At the ML-BEEF-vdW, on RPBE's structures level, the (1 0 1) surface plane of orthorhombic PtHfGe (space group No. 62) shows a BEEF-vdW sulfur adsorption energy E_ads of -2.40 eV.